Task: estimate the ML-DFT (r2SCAN) result for Cd3MgTe4 (space group P-43m) (remark: without LO-TO splitting).
Answer: highest optical phonon frequency at Γ 246 cm^-1

Task: estimate the ML-r2SCAN+U result for nickel manganite (NiMn2O4) (space group P-1) (remark: without LO-TO splitting).
Answer: highest optical phonon frequency at Γ 630 cm^-1

Q: What does ML-r2SCAN+rVV10 give for AgY5Se8 (space group F-43m) (remark: without LO-TO splitting)?
A: The highest optical phonon frequency at Γ is 232 cm^-1.

Q: What does ML-DFT (r2SCAN) give for ScN3O9 (space group C2/c) (remark: without LO-TO splitting)?
A: The highest optical phonon frequency at Γ is 1593 cm^-1.

Q: What does ML-DFT (r2SCAN) give for SrYO4B (space group Pnma) (remark: without LO-TO splitting)?
A: The highest optical phonon frequency at Γ is 1350 cm^-1.

Task: estimate the ML-DFT (r2SCAN) result for dirubidium trimolybdate (Rb2Mo3O10) (space group C2/c) (remark: without LO-TO splitting).
Answer: highest optical phonon frequency at Γ 976 cm^-1

Task: estimate the ML-r2SCAN+U result for Co2LiF6 (space group R-3) (remark: without LO-TO splitting).
Answer: highest optical phonon frequency at Γ 550 cm^-1

Task: estimate the ML-r2SCAN+rVV10 result for Bi4Cu3Lu3 (space group I-43d) (remark: without LO-TO splitting).
Answer: highest optical phonon frequency at Γ 191 cm^-1

Q: What does ML-r2SCAN+U give for Li2Nb(CO3)(AsO4) (space group P21) (remark: without LO-TO splitting)?
A: The highest optical phonon frequency at Γ is 1543 cm^-1.

Task: estimate the ML-PBEsol+U result for AgCuZrF8 (space group R32) (remark: without LO-TO splitting).
Answer: highest optical phonon frequency at Γ 550 cm^-1

Q: What does ML-r2SCAN+rVV10 give for carrollite (copper cobalt sulfide) (remark: without LO-TO splitting)?
A: The highest optical phonon frequency at Γ is 414 cm^-1.

Q: What does ML-DFT (r2SCAN) give for Sc3LaSe6 (space group P-4m2) (remark: without LO-TO splitting)?
A: The highest optical phonon frequency at Γ is 280 cm^-1.

Task: estimate the ML-DFT (r2SCAN) result for ZnHgAc2 (space group Fm-3m) (remark: without LO-TO splitting).
Answer: highest optical phonon frequency at Γ 105 cm^-1

Q: What does ML-DFT (r2SCAN) give for Rh2YB2C (space group I4/mmm) (remark: without LO-TO splitting)?
A: The highest optical phonon frequency at Γ is 1259 cm^-1.

Task: estimate the ML-DFT (r2SCAN) result for YLu7O12 (space group I2_12_12_1) (remark: without LO-TO splitting).
Answer: highest optical phonon frequency at Γ 613 cm^-1

Task: estimate the ML-r2SCAN+rVV10 result for MgSr3P (space group Pm-3m) (remark: without LO-TO splitting).
Answer: highest optical phonon frequency at Γ 228 cm^-1

Q: What does ML-r2SCAN+U give for CrMg3Cu6Ge2O12 (space group Pm) (remark: without LO-TO splitting)?
A: The highest optical phonon frequency at Γ is 775 cm^-1.

Q: What does ML-r2SCAN+U give for Al3FeCu4O8 (space group Pbca) (remark: without LO-TO splitting)?
A: The highest optical phonon frequency at Γ is 818 cm^-1.

Task: estimate the ML-DFT (r2SCAN) result for LuGdSr3O6 (space group R-3c) (remark: without LO-TO splitting).
Answer: highest optical phonon frequency at Γ 573 cm^-1

Q: What does ML-DFT (r2SCAN) give for V3Sr2KI3Cl9 (space group R-3) (remark: without LO-TO splitting)?
A: The highest optical phonon frequency at Γ is 297 cm^-1.

Task: estimate the ML-r2SCAN+U+rVV10 result for FeBAs2O6 (space group C2/c) (remark: without LO-TO splitting).
Answer: highest optical phonon frequency at Γ 1073 cm^-1

Q: What does ML-DFT (r2SCAN) give for TiGeSb (space group P4/nmm) (remark: without LO-TO splitting)?
A: The highest optical phonon frequency at Γ is 268 cm^-1.

Q: What does ML-r2SCAN+U+rVV10 give for CsMgCl3 (space group P63/mmc) (remark: without LO-TO splitting)?
A: The highest optical phonon frequency at Γ is 366 cm^-1.

Q: What does ML-DFT (r2SCAN) give for PtAgTe4 (space group Fmm2) (remark: without LO-TO splitting)?
A: The highest optical phonon frequency at Γ is 168 cm^-1.

Q: What does ML-DFT (r2SCAN) give for PbSb2O6 (space group P-31m) (remark: without LO-TO splitting)?
A: The highest optical phonon frequency at Γ is 653 cm^-1.

Q: What does ML-PBE0 give for ScYS2Br2 (space group Pmm2) (remark: without LO-TO splitting)?
A: The highest optical phonon frequency at Γ is 349 cm^-1.

Q: What does ML-DFT (r2SCAN) give for GeRe2O6 (space group P-31m) (remark: without LO-TO splitting)?
A: The highest optical phonon frequency at Γ is 757 cm^-1.

Task: estimate the ML-DFT (r2SCAN) result for Dy3CuSnS7 (space group P63) (remark: without LO-TO splitting).
Answer: highest optical phonon frequency at Γ 392 cm^-1

Task: estimate the ML-DFT (r2SCAN) result for Ce2Er3Si10Ge6As4 (space group P-3m1) (remark: without LO-TO splitting).
Answer: highest optical phonon frequency at Γ 430 cm^-1

Task: estimate the ML-DFT (r2SCAN) result for lithium magnesium borate (LiMgBO3) (space group C2/c) (remark: without LO-TO splitting).
Answer: highest optical phonon frequency at Γ 1332 cm^-1

Task: estimate the ML-DFT (r2SCAN) result for W3MoZn4Sr8O24 (space group I4/mmm) (remark: without LO-TO splitting).
Answer: highest optical phonon frequency at Γ 869 cm^-1

Q: What does ML-DFT (r2SCAN) give for ThLiNSe (space group R-3m) (remark: without LO-TO splitting)?
A: The highest optical phonon frequency at Γ is 557 cm^-1.